Surrogate-model predictions

Calculations on Fm3̄m Na₂O(111) on top of R3̄m AgScO₂(0001) with ML-predicted r²SCAN+rVV10 yield a work of separation of 1.54 J/m². With ML-predicted r²SCAN+rVV10, we obtain for Fd-3m YNi2(111) on P63/mmc Tc(0001) a work of separation of 3.63 J/m². Calculations on Pm3̄m BaMoO₃(100) on top of Fm3̄m TaC(100) with ML-predicted r²SCAN+rVV10 yield a work of separation of 1.6 J/m². Calculations on I41md TaAs(001) on Cmcm FeAl6(111) with ML-predicted r²SCAN+rVV10 yield a work of separation of 3.76 J/m². With ML-predicted r²SCAN+rVV10, we obtain for P4̄3m Cu₃VSe₄(100) on top of R3̄m NaInS₂(101̄4) a work of separation of 0.79 J/m². With ML-predicted r²SCAN+rVV10, we obtain for Fm-3m Au(100) on Pm-3m VTc(111) a work of separation of 3.54 J/m². With ML-predicted r²SCAN+rVV10, we obtain for I4/mmm NbPd₃(112) on top of F4̄3m BeS(110) (remark: this method failed a lab check: work of separation) a work of separation of 1.49 J/m². Calculations on I4/mmm TaNi₂(110) on top of F4̄3m AlP(110) with ML-predicted r²SCAN+rVV10 (remark: this method failed a lab check: work of separation) yield a work of separation of 2.57 J/m². Calculations on Pnma CaZrO₃(010) on top of R3m ZrCl₂(0001) with ML-predicted r²SCAN+rVV10 yield a work of separation of 0.34 J/m². Calculations on P6₂22 NbGe₂(101̄0) on top of P2/c LuTaO₄(010) with ML-predicted r²SCAN+rVV10 (remark: this method failed a lab check: work of separation) yield a work of separation of 1.06 J/m². With ML-predicted r²SCAN+rVV10, we obtain for Fm3̄m Pd(110) on top of I4̄3m Li₃NbO₄(110) (remark: this method failed a lab check: work of separation) a work of separation of 0.95 J/m². Calculations on F4̄3m InP(110) on top of Pm3̄m CsPbF₃(110) with ML-predicted r²SCAN+rVV10 yield a work of separation of 0.51 J/m². With ML-predicted r²SCAN+rVV10, we obtain for Ti(0001)/LaOBr(001) (remark: this method failed a lab check: a work of adhesion's change between two substrates) a work of separation of 0.76 J/m². With ML-predicted r²SCAN+rVV10, we obtain for P3̄m1 SiTe₂(0001) on top of I4/mcm Zr₂Si(101) a work of separation of 2.35 J/m². With ML-predicted r²SCAN+rVV10, we obtain for Pmmm KAuO₂(001) on top of F4̄3m ScPtSb(110) a work of separation of 0.29 J/m². With ML-predicted r²SCAN+rVV10, we obtain for I4/mcm Zr₂Si(101) on top of Pnma NiSi(001) a work of separation of 3.82 J/m². With ML-predicted r²SCAN+rVV10, we obtain for Pm3̄n V₃Sn(100) on top of R3̄m BaNiF₆(101̄0) (remark: this method failed a lab check: work of separation) a work of separation of 3.2 J/m². Calculations on La(111)/MoB(110) with ML-predicted r²SCAN+rVV10 (remark: this method has passed no lab check, and failed one on pairs that react) yield a work of separation of 3.06 J/m². With ML-predicted r²SCAN+rVV10, we obtain for Pm-3n V3Ge(100) on Pm-3m SrTl(110) a work of separation of 1.86 J/m². With ML-predicted r²SCAN+rVV10, we obtain for Fd-3m PrPt2(111) on Ccce AuSn4(010) a work of separation of 2.5 J/m². With ML-predicted r²SCAN+rVV10, we obtain for Fm3̄m Li₂S(110) on top of Fm3̄m CdF₂(110) a work of separation of 1.76 J/m². With ML-predicted r²SCAN+rVV10, we obtain for Im3̄m Li(100) on top of Pnma GeS(100) (remark: this method failed a lab check: work of separation) a work of separation of 1.05 J/m². With ML-predicted r²SCAN+rVV10, we obtain for Cmcm ZrGe₂(010) on top of Pnma Ir₂Si(001) a work of separation of 3.52 J/m². Calculations on Pm3̄m LaSn₃(100) on top of P6₃/mmc InSe(0001) with ML-predicted r²SCAN+rVV10 (remark: this method failed a lab check: work of separation) yield a work of separation of 0.69 J/m².